Properties predicted by machine learning for materials that may not exist:

Crystal; Space group; Theory; Result
monoclinic Os2GeP; No. 14; ML-r2SCAN meta-GGA; solar-weighted absorptance of an optically thick sample 52.7 %
tetragonal Ba3SrS4; No. 123; ML-r²SCAN+rVV10 shifted to the HSE06 gap; theoretical maximum power conversion efficiency of a 0.5 μm thick solar cell from direct absorption 2.6 %